# Learned estimates of DFT results for real and hypothetical materials

Task: estimate the ML-r²SCAN result for Ta8Ga8NiPd3Pt4 (R3m, no. 160).
Answer: resistivity–mean free path product along the best axis 49.5 ×10⁻¹⁶ Ω m²

Q: What does ML-r²SCAN give for the Y-Zn-Ga compound Y2Zn5Ga3 (P-4m2, no. 115)?
A: The resistivity–mean free path product along the best axis is 13.5 ×10⁻¹⁶ Ω m².

Q: What does ML-r²SCAN give for the Ti-Co-Ba compound Ti3Co2Ba3 (P-62m, no. 189)?
A: The resistivity–mean free path product along the best axis is 21.9 ×10⁻¹⁶ Ω m².

Task: estimate the ML-r²SCAN result for Ba4Y12Pt5Au10 (Cmmm).
Answer: resistivity–mean free path product along the best axis 18.0 ×10⁻¹⁶ Ω m²

Task: estimate the ML-r²SCAN result for the Ni-Zn-Ti compound Ni5ZnTi4 (P4/mmm, no. 123).
Answer: resistivity–mean free path product along the best axis 6.9 ×10⁻¹⁶ Ω m²

Task: estimate the ML-r²SCAN result for Ca4Mg2NbB6Pd16 (Cmce, no. 64).
Answer: resistivity–mean free path product along the best axis 18.8 ×10⁻¹⁶ Ω m²

Q: What does ML-r²SCAN give for LaNi2Sb2P2 (I4/mmm)?
A: The resistivity–mean free path product along the best axis is 14.1 ×10⁻¹⁶ Ω m².

Q: What does ML-r²SCAN give for the Sc-Nb-Ga compound ScNbGa2 (P4/mmm, no. 123)?
A: The resistivity–mean free path product along the best axis is 12.1 ×10⁻¹⁶ Ω m².

Task: estimate the ML-r²SCAN result for CaMg7In4B4Ru4 (P3).
Answer: resistivity–mean free path product along the best axis 17.4 ×10⁻¹⁶ Ω m²

Q: What does ML-r²SCAN give for the Y-Hf-Ni compound YHfNi2 (R-3m, no. 166)?
A: The resistivity–mean free path product along the best axis is 12.2 ×10⁻¹⁶ Ω m².

Task: estimate the ML-r²SCAN result for La26Ta7Si3As14C14 (Cmm2, no. 35).
Answer: resistivity–mean free path product along the best axis 34.8 ×10⁻¹⁶ Ω m²

Q: What does ML-r²SCAN give for Sr5Fe5O14 (strontium iron oxide) (C2/m, no. 12)?
A: The resistivity–mean free path product along the best axis is 50.7 ×10⁻¹⁶ Ω m².

Q: What does ML-r²SCAN give for La5Pt2Sb (lanthanum platinum antimonide) (I4/mcm, no. 140)?
A: The resistivity–mean free path product along the best axis is 28.4 ×10⁻¹⁶ Ω m².

Q: What does ML-r2SCAN+U+rVV10 give for FeTeF2 (R-3m, no. 166)?
A: The resistivity–mean free path product along the best axis is 11.2 ×10⁻¹⁶ Ω m².

Task: estimate the ML-r²SCAN result for ScFe2SbB (Cmcm, no. 63).
Answer: resistivity–mean free path product along the best axis 27.2 ×10⁻¹⁶ Ω m²

Task: estimate the ML-r²SCAN result for the Sr-Y-Mg compound SrY5Mg6 (Immm, no. 71).
Answer: resistivity–mean free path product along the best axis 18.0 ×10⁻¹⁶ Ω m²

Task: estimate the ML-r²SCAN result for the Ba-Cu-Zn compound BaCu4Zn8 (I4/mmm, no. 139).
Answer: resistivity–mean free path product along the best axis 12.2 ×10⁻¹⁶ Ω m²

Q: What does ML-r²SCAN give for Ti12Mn3Sb (titanium manganese antimonide) (Cmm2, no. 35)?
A: The resistivity–mean free path product along the best axis is 23.9 ×10⁻¹⁶ Ω m².

Task: estimate the ML-r²SCAN result for Rb4Ga2P (rubidium gallium phosphide) (I4/mmm, no. 139).
Answer: resistivity–mean free path product along the best axis 50.1 ×10⁻¹⁶ Ω m²

Q: What does ML-r²SCAN give for Ta3AlCrAs (tantalum aluminum chromium arsenide) (I4/mmm, no. 139)?
A: The resistivity–mean free path product along the best axis is 19.3 ×10⁻¹⁶ Ω m².

Task: estimate the ML-r²SCAN result for LaHf3Mg2Zn2Ir (P4/mmm, no. 123).
Answer: resistivity–mean free path product along the best axis 15.9 ×10⁻¹⁶ Ω m²

Task: estimate the ML-r²SCAN result for the Co-Pd-Pb compound CoPdPb (P-62m, no. 189).
Answer: resistivity–mean free path product along the best axis 19.7 ×10⁻¹⁶ Ω m²

Task: estimate the ML-r²SCAN result for LiSrCu2Sb2 (lithium strontium copper antimonide) (P-3m1, no. 164).
Answer: resistivity–mean free path product along the best axis 18.1 ×10⁻¹⁶ Ω m²

Task: estimate the ML-r²SCAN result for Ti3Ta2Hf2 (C2/m).
Answer: resistivity–mean free path product along the best axis 9.7 ×10⁻¹⁶ Ω m²

Task: estimate the ML-r²SCAN result for Sr2Pt3RhSb4 (strontium platinum rhodium antimonide) (P-4m2, no. 115).
Answer: resistivity–mean free path product along the best axis 12.6 ×10⁻¹⁶ Ω m²

Q: What does ML-r²SCAN give for the La-Y-Ir-Pd compound La6Y9Ir5Pd15 (I-4, no. 82)?
A: The resistivity–mean free path product along the best axis is 30.4 ×10⁻¹⁶ Ω m².

Q: What does ML-r²SCAN give for Pd3H2 (palladium hydride) (Immm, no. 71)?
A: The resistivity–mean free path product along the best axis is 9.5 ×10⁻¹⁶ Ω m².

Q: What does ML-r²SCAN give for the Ba-Pt-Ag compound Ba5Pt5Ag2 (C2/m, no. 12)?
A: The resistivity–mean free path product along the best axis is 37.8 ×10⁻¹⁶ Ω m².

Task: estimate the ML-r2SCAN+rVV10 result for Pt15WSe16 (platinum tungsten selenide) (Cmmm, no. 65).
Answer: resistivity–mean free path product along the best axis 41.5 ×10⁻¹⁶ Ω m²

Q: What does ML-r²SCAN give for Ge3IrSi3 (C2/m, no. 12)?
A: The resistivity–mean free path product along the best axis is 20.0 ×10⁻¹⁶ Ω m².

Task: estimate the ML-r²SCAN result for the Hf-Ni-Ru compound Hf5NiRu4 (P4/mmm, no. 123).
Answer: resistivity–mean free path product along the best axis 21.5 ×10⁻¹⁶ Ω m²

Q: What does ML-r²SCAN give for Y2UZn3WAu4 (P63/mmc)?
A: The resistivity–mean free path product along the best axis is 17.5 ×10⁻¹⁶ Ω m².